Formula, Functional, Remark, n-type Schottky barrier [eV]
N-terminated diamond(001) with a Nb4N5 overlayer, ML-r2SCAN with HSE06 band edges, this method failed a lab check, 3.34
ZnO(0001) with a ZrZn overlayer, ML-r2SCAN with HSE06 band edges, this method failed a lab check, -0.69
O-terminated diamond(001) with a LaB6 overlayer, ML-r2SCAN with HSE06 band edges, this method failed a lab check, 3.27
InAlAs2(001) with an Er5Ga3 overlayer, ML-r2SCAN with HSE06 band edges, this method failed a lab check; 4f levels left out, 0.19
AlGaN2(10-10) with a MoB overlayer, ML-r2SCAN with HSE06 band edges, this method failed a lab check, 1.84
GaN(10-10) with a Pd overlayer, ML-r2SCAN with HSE06 band edges, this method failed a lab check, 1.59
InP(001) with a TaPd3 overlayer, ML-r2SCAN with HSE06 band edges, this method failed a lab check, 0.40
NiBi2 on 6H-SiC(0001), ML-r2SCAN with HSE06 band edges, this method failed a lab check, 1.11
AlN(000-1) with an YGa6 overlayer, ML-r2SCAN with HSE06 band edges, this method failed a lab check, 2.61
TiPt8 on GaAs(001), ML-r2SCAN with HSE06 band edges, this method failed a lab check, 0.67
diamond(110) with a Nb2Se3 overlayer, ML-r2SCAN with HSE06 band edges, this method failed a lab check, 3.79
β-Ga2O3(001) with an IrO2 overlayer, ML-r2SCAN with HSE06 band edges, this method failed a lab check, 1.72